Output of a DFT surrogate for possibly hypothetical materials.

Crystal & Symmetry & Case & Method & Result \\
\hline
Ni3Si2Sn2 & R3m & - & ML-r²SCAN & reflectivity (633 nm) 54.2 % \\
Ba$_{3}$Ga$_{8}$B$_{4}$Ir$_{5}$Pd$_{4}$ & P2$_{1}$/m & neutral barium vacancy ($\mathrm{V_{Ba}}$) & ML-r²SCAN & M$_{tot}$(with vacancy) − M$_{tot}$(pristine) -0.001 μ_B \\
Hf3Ir2Zr3 & P-62m & - & ML-r²SCAN & elastic constant C$_{12}$ 124 GPa \\
BaLaNi2As2 & P-3m1 & - & ML-r2SCAN+rVV10 & transverse acoustic velocity 2.43 km s⁻¹ \\